Machine-learning estimates, not calculations

Task: estimate the ML-predicted r2SCAN+rVV10 result for Mn₂Au(103) [I4/mmm] grown on CaBr₂(010) [Pnnm] (remark: this method failed a lab check: work of separation).
Answer: work of separation 0.5 J/m²

Q: What does ML-predicted r2SCAN+rVV10 give for Fm-3m ZrC(100) on Im-3m Ta(110)?
A: The work of separation is 3.6 J/m².